# Predictions of a model fitted to DFT for known or invented materials

When FeNiHf in I4mm is calculated with ML-r2SCAN meta-GGA, the transport spin polarisation is 33 %.

We ran ML-r2SCAN meta-GGA on Sb6MoPt in Pm-3 and found that its product of resistivity and mean free path is 55.7 ×10⁻¹⁶ Ω m².

We ran ML-r2SCAN meta-GGA on strontium magnesium tantalate in P3̄m1 and found that its average volume per atom is 12.8 Å³/atom.

We ran ML-r2SCAN meta-GGA on LuMnC2 in P63/mmc and found that its bulk-to-shear modulus ratio is 1.42.

We ran ML-r2SCAN meta-GGA on Ti₃Mn₃Ga₅Au₉ in P4̄2m and found that its average speed of sound is 1.74 km s⁻¹.

We ran ML-r2SCAN shifted to the HSE06 gap on RaNb3O7N in Cm and found that its ideal solar conversion efficiency of a 0.5 micron thick PV cell without phonon-assisted absorption is 2.6 %.

We ran ML-r2SCAN+rVV10 and r2SCAN on CdPbBr₄ in P1̄ and found that its sum of IR intensities is 733 km/mol.

We ran ML-r2SCAN meta-GGA on Fe₂AlSc in P4/mmm and found that its absorption cross section per particle volume (C_abs/V) for a small sphere immersed in water, 700 to 1350 nm is 5.88 μm²/μm³.

When Sr₂OS in Pmn2₁ (temperature: 300 K) is calculated with ML-r2SCAN+rVV10, the lattice contribution to the thermal conductivity is 4.3 W/mK.

When the Ca₃VN₃ (110) surface in Cmcm is calculated with ML-r2SCAN meta-GGA, the height of occupied surface states above the valence-band maximum (VBM) is 0.204 eV.

We ran ML-r2SCAN+rVV10 shifted to the HSE06 gap on CrSe₃N₃H₆S₆ in R3̄ and found that its estimated offset of the absorption onset above the band gap is 0.149 eV.

We ran ML-r2SCAN+rVV10 on EuI2 in P-3m1 (at 300 K) and found that its mode-heat-capacity-weighted average anharmonic linewidth as a percentage of frequency is 2.57.

When Cr(110)/CdF₂(111) is calculated with ML-r2SCAN+rVV10 (remark: this method failed a lab check), the Young contact angle θ_Y is 120 degrees.

When Rb4BeZnBr8 in P21/m is calculated with ML-r2SCAN+rVV10, the m*_DOS (electrons) is 0.40 m_e.

We ran ML-r2SCAN+U on CaNiPd3O8 in R-3m and found that its volume dependence of the magnetic moment, ∂ln m/∂ln V is -0.02.

We ran ML-r2SCAN+rVV10 on Sb₄As₂Te₃ in P6̄m2 and found that its spectral width of the indefinite-permittivity range is 0.000 eV.

When In₃BiSc₂S₆ in C2/m is calculated with ML-r2SCAN+rVV10, the CB1–CB2 separation is 0.39 eV.

We ran ML-r2SCAN meta-GGA on TaMgAu₂Ga₂ in P3̄m1 and found that its Debye temp. is 256 K.

We ran ML-r2SCAN meta-GGA on Ge3Au4Ga2 in C2/m and found that its ε″ (interband, 1.5 eV) is 34.1.

We ran ML-r2SCAN shifted to the HSE06 gap on FeEu(OH)2Br2 in Cm and found that its real part of the complex refractive index at 589 nm is 1.98.

When RaGeSe₂ in Pmc2₁ is calculated with ML-HSE06 hybrid DFT, the birefringence is 0.513.

We ran ML-r2SCAN+rVV10 on BaVSe₃ in P6₃/mmc and found that its intensity reflection coefficient at 650 nm is 24.4 %.

When YbAlB₄ in Cmmm is calculated with ML-r2SCAN meta-GGA, the daylight transmission at 10 nm thickness is 37.9 %.

We ran ML-r2SCAN meta-GGA on Hf₂Ag₂BiPd₂Au in P4/mmm and found that its cohesive energy per atom with spin-orbit coupling (SOC) is 4.26 eV per atom.

We ran ML-r2SCAN meta-GGA on Ca₃Dy₂Mg₁₅InPt₂ in P4/mbm and found that its intensity reflection coefficient at 650 nm is 71.0 %.

We ran ML-r2SCAN+rVV10 shifted to the HSE06 gap on YZn₃As₃ in P6₃/mmc and found that its real part of the complex refractive index at 589 nm is 4.48.

We ran ML-r2SCAN meta-GGA on PbBa(OH)2Br2 in Cm and found that its estimated E_g (with SOC) is 3.30 eV.

We ran ML-r2SCAN+rVV10 shifted to the HSE06 gap on Pb₂SeS₃ in P4₁ and found that its direct absorption coefficient at 589 nm is 8.8 per μm.

We ran ML-r2SCAN+rVV10 on Cs2RbAl3F12 in R-3m and found that its highest LO phonon frequency at Γ is 743 cm-1.

We ran ML-r2SCAN meta-GGA on Ho(SeO₃)F in P2₁/m (remark: 4f levels left out) and found that its r2SCAN band gap without spin-orbit coupling is 4.54 eV.

When Y₃Te₂N₆ in I4/mmm is calculated with ML-r2SCAN meta-GGA, the spectral width of the indefinite-permittivity range is 0.918 eV.

We ran ML-r2SCAN shifted to the HSE06 gap on Li₂CuTa₂O₇ in Cmcm and found that its Abbe number is 28.4.